Estimates, from a fitted model

Table. ML-estimated coefficient of linear thermal expansion [10⁻⁶ K⁻¹].
NdYTe3 = 13.5
Mo0.5V0.5 (Im-3m, No. 229) = 7.4
Mo0.82V0.18 = 6.1
TmMnFeO4 = 7.2
FeRhNiMn = 11.8
H1 Li15 O17 Sb4 = 17.6
Ti3Si0.49Ge0.51C2 = 9.3
Hf3 K2 La2 O10 = 8.9